Machine-learning estimates, not calculations

AlTi₄N₃(0001) on a Pd₇Se₄(100) substrate | surrogate r2SCAN+rVV10 | ideal work of separation: 4.22 J/m2
Cs(110) on a TaAs(101) substrate | surrogate r2SCAN+rVV10 | ideal work of separation: 1.28 J/m2
ZrS(001) on a TeO₃(011̄2) substrate | surrogate r2SCAN+rVV10 (remark: this method failed a lab check: work of separation) | ideal work of separation: 3.74 J/m2
CaTi₂O₄(001) on a HfB₂(101̄1) substrate | surrogate r2SCAN+rVV10 | ideal work of separation: 2.05 J/m2
SrSn(010) on a TiRu(111) substrate | surrogate r2SCAN+rVV10 | ideal work of separation: 2.01 J/m2
I41/amd MoB(001) on P4/nmm SrHCl(001) | surrogate r2SCAN+rVV10 (remark: this method failed a lab check: work of separation) | ideal work of separation: 0.41 J/m2
Ag(001) on Ti-ended Ti2AlN(0001) (211 MAX structure) | surrogate r2SCAN+rVV10 (remark: this method has passed no lab check, and failed one on pairs that react) | ideal work of separation: 3.3 J/m2
Ag₂BaSnS₄(001) on a BaZnF₄(010) substrate | surrogate r2SCAN+rVV10 | ideal work of separation: 0.3 J/m2
Sr(001) deposited on HfC(001) | surrogate r2SCAN+rVV10 (remark: this method has passed no lab check, and failed one on pairs that react) | ideal work of separation: 1.24 J/m2
Ag(111) deposited on NaTaO₃(010) | surrogate r2SCAN+rVV10 (remark: this method failed a lab check: a work of adhesion's change between two substrates) | ideal work of separation: 0.52 J/m2
NiAl(110) deposited on MoB₂(101̄4) | surrogate r2SCAN+rVV10 (remark: this method has passed no lab check, and failed one on pairs that react) | ideal work of separation: 3.23 J/m2
monoclinic Al₂O₃(100) on an AlInN₂(100) [wurtzite (11-20)] substrate | surrogate r2SCAN+rVV10 | ideal work of separation: 0.96 J/m2